# Predictions of a model fitted to DFT (not calculations)

With ML-r2SCAN+rVV10 with HSE06 band edges, we obtain for the post-perovskite CaPtO3(011)/rhombohedral LaAlO3(11-20) interface a valence offset (film less substrate) of 0.91 eV.